Neural-network predictions for real and hypothetical materials:

[an ML model of a learned potential] amorphous Al50Ta50 oxynitride with 8% N: volumetric mass density = 5.58 g/cm³
[ML-r2SCAN+rVV10] Na3NdAs2S8 in C2/c: shear modulus = 10.9 GPa